Estimates from a network trained on simulations for possibly hypothetical materials

1. Ba2PSb (space group Amm2): ML-r2SCAN+rVV10 interband part of Im ε(ω) at a photon energy of 1.25 eV 3.06
2. Pt₂Pd₄InSn₃ (space group No. 115): ML-r2SCAN meta-GGA interband part of Im ε(ω) at a photon energy of 1.25 eV 17.1
3. SrPt₄Ru₈ (space group No. 25): ML-r2SCAN meta-GGA interband part of Im ε(ω) at a photon energy of 1.25 eV 58.4
4. Ir₃Cu₈Mo (space group No. 156): ML-r2SCAN meta-GGA interband part of Im ε(ω) at a photon energy of 1.25 eV 49.2
5. Nb₂K (space group No. 139): ML-r2SCAN meta-GGA interband part of Im ε(ω) at a photon energy of 1.25 eV 22.1
6. Ca₂RuNi₃P₄ (space group No. 115): ML-r2SCAN meta-GGA interband part of Im ε(ω) at a photon energy of 1.25 eV 26.9
7. Ca8Ge2Bi (space group C2/m): ML-r2SCAN meta-GGA interband part of Im ε(ω) at a photon energy of 1.25 eV 14.1
8. Zr₂Rh₂In₃ (space group No. 12): ML-r2SCAN meta-GGA interband part of Im ε(ω) at a photon energy of 1.25 eV 27.3
9. NCu₂Zn₈ (space group No. 71): ML-r2SCAN meta-GGA interband part of Im ε(ω) at a photon energy of 1.25 eV 28.2
10. Y₆ThSi₄Se₃ (space group No. 146): ML-r2SCAN meta-GGA interband part of Im ε(ω) at a photon energy of 1.25 eV 12.8
11. Ca2YRh2 (space group P4/mbm): ML-r2SCAN meta-GGA interband part of Im ε(ω) at a photon energy of 1.25 eV 24.6
12. PtPdTe₂ (space group No. 123): ML-r2SCAN meta-GGA interband part of Im ε(ω) at a photon energy of 1.25 eV 21.2